Surrogate-model predictions

Compound & Functional & Remark & Result \\
\hline
Au(111) on MgO(110) (rock salt structure) & ML-r2SCAN+rVV10 & this method failed a lab check: a work of adhesion's change between two substrates & work of interfacial separation per unit area 1.3 J/m2 \\
orthorhombic InBr(010) deposited on cubic ZrO2(111) & ML-r2SCAN+rVV10 & - & interface separation energy 0.38 J/m2 \\
I4/mmm Mn3Ga(001) on Pnma NdGaO3(001) & ML-r2SCAN+rVV10 & this method failed a lab check: work of separation & interface separation energy 2.02 J/m2 \\
hexagonal Pt2B(0001) deposited on rock-salt ThSe(100) & ML-r2SCAN+rVV10 & - & interface separation energy 2.93 J/m2 \\
Fd-3m ScNi2(111) on Fm-3m AcH2(111) & ML-r2SCAN+rVV10 & - & interface separation energy 2.3 J/m2 \\
MAX-phase Zr2InN(10-10) deposited on cubic CsPbF3(100) & ML-r2SCAN+rVV10 & this method failed a lab check: work of separation & interface separation energy 0.57 J/m2 \\
rhombohedral Bi2Te2Se(0001) deposited on cubic ZnS(110) & ML-r2SCAN+rVV10 & - & interface separation energy 0.26 J/m2 \\
rutile RuO2(100) deposited on rock-salt NdTe(100) & ML-r2SCAN+rVV10 & - & interface separation energy 2.5 J/m2 \\
R-3m B13C2(01-12) on I-4 Zr3Te(110) & ML-r2SCAN+rVV10 & - & interface separation energy 5.47 J/m2 \\
hexagonal YB2(10-11) deposited on cubic Ca3SnO(100) & ML-r2SCAN+rVV10 & this method failed a lab check: work of separation & interface separation energy 1.27 J/m2 \\
Hf(0001) on YB-terminated YB2(11−21) & ML-r2SCAN+rVV10 & this method has passed no lab check, and failed one on pairs that react & work of interfacial separation per unit area 3.67 J/m2 \\
Cm InGa3N4(010) [wurtzite (11-20)] on P4/nmm BiOBr(001) & ML-r2SCAN+rVV10 & - & interface separation energy 0.56 J/m2 \\
cubic AlP(100) deposited on orthorhombic HfGeTe4(010) & ML-r2SCAN+rVV10 & - & interface separation energy 0.47 J/m2 \\
fcc Pd(111) deposited on cubic LaSn3(111) & ML-r2SCAN+rVV10 & - & interface separation energy 3.23 J/m2 \\
hexagonal WC(10-10) deposited on perovskite Ti3AlC(100) & ML-r2SCAN+rVV10 & - & interface separation energy 4.64 J/m2 \\
Fm-3m TiN(100) on I4/mcm Hf2Ge(211) & ML-r2SCAN+rVV10 & - & interface separation energy 2.25 J/m2 \\